Machine-learning estimates, not calculations

germanium-I, C_i-H_i; ML-estimated HSE06; complex binding energy ((C_i–H_i)^{•} formed from C_i^{×} + H_i^{•}, > 0 is attractive) 1.91 eV
InGaZnO4 in P2/m, Si on O's site next to interstitial H, an ordered alloy; estimated HSE06; complex binding energy ((Si_O–H_i)^{•••••} formed from Si_O^{••••} + H_i^{•}, > 0 is attractive) -1.12 eV
4H-SiC in P63mc, Pt on C's site next to interstitial C; surrogate HSE06 (remark: shallow levels aren't counted); Ec − ε(1−/2−) 0.31 eV
hafnium zirconate in Pc, No. 7, Ca_Hf-Na_i, atomically ordered alloy; ML-HSE06 (remark: shallow levels aren't counted); ε(1+/1−) − Ev 0.98 eV
diamond cubic elemental silicon, P_Si-Mn_i; ML-HSE06; complex binding energy ((P_Si–Mn_i)^{×} formed from P_Si^{•} + Mn_i^{×} + e⁻, > 0 is attractive) 0.38 eV
zinc-blende GaAs in F-43m, Se on As's site next to Sn on Ga's site; estimated HSE06; complex binding energy (EF = Ev + Eg/2, > 0 is attractive) -0.48 eV
bixbyite indium sesquioxide, Fe_In-V_In; surrogate HSE06; complex binding energy ((Fe_In–V_In)^{×} formed from Fe_In^{×} + V_In^{×}, > 0 is attractive) 0.33 eV
alpha-Al2O3 in R-3c, interstitial H next to interstitial N; ML-estimated HSE06; complex binding energy (p-type limit, EF = Ev, > 0 is attractive) -0.66 eV
GeO2 in P42/mnm, vanadium migration by the interstitial mechanism, rutile, charge +2; surrogate r2SCAN; migration barrier 1.44 eV
BN in F-43m, Co migration by the interstitial mechanism, zinc-blende, charge +2; surrogate HSE06; migration barrier 1.19 eV
zincblende zinc telluride, diffusion of the Si_Zn-V_Zn complex, neutral; ML-predicted r2SCAN; migration barrier 1.8 eV
wurtzite zinc(II) oxide, Ge_Zn-Ni_i; surrogate HSE06 (remark: shallow levels aren't counted); Ec − ε(1+/0) 0.12 eV
wurtzite aluminium nitride, V_N-V_N; ML-estimated HSE06 (remark: shallow levels aren't counted); ε(1+/0) − Ev 3.74 eV
monoclinic ZrO2 in P21/c, Ca on Zr's site next to a vacancy of Zr; estimated HSE06 (remark: shallow levels aren't counted); ε(0/2−) − Ev 1.53 eV
2H-tungsten(IV) selenide, Be_W-Mo_W; surrogate HSE06; complex binding energy (neutral defects, > 0 is attractive) 0.06 eV
rutile titania in P42/mnm, No. 136, Cl_O-Sr_Ti; estimated HSE06; complex binding energy ((Cl_O–Sr_Ti)′ formed from Cl_O^{•} + Sr_Ti′′, > 0 is attractive) 0.24 eV
fluorite-type calcium difluoride, Pt interstitial migration, neutral; ML-estimated r2SCAN; migration barrier 1.04 eV
bulk 2H-molybdenum(IV) sulfide, Bi interstitial migration, -1 charge state; ML-estimated r2SCAN; migration barrier 1.18 eV
α-beryllia, Ga_O-Ta_Be; ML-predicted HSE06; complex binding energy (n-type limit, EF = Ec, > 0 is attractive) 0.21 eV
beta-gallia, Al_Ga-Co_i; surrogate HSE06 (remark: shallow levels aren't counted); ε(2+/1+) − Ev 2.54 eV
wurtzite GaN in P63mc, Hf on Ga's site next to interstitial K; estimated HSE06; complex binding energy (p-type limit, EF = Ev, > 0 is attractive) -0.35 eV
HfO2 in Pca21, As migration by the interstitial mechanism, polar orthorhombic, charge +3; estimated r2SCAN; migration barrier 2.15 eV
low quartz (silicon dioxide), Re_Si-V_O; surrogate HSE06; complex binding energy ((Re_Si–V_O)^{••} formed from Re_Si^{••} + V_O^{×}, > 0 is attractive) 1.78 eV
zincblende indium(III) phosphide, S interstitial migration, +1 charge state; ML-predicted HSE06; migration barrier 1.21 eV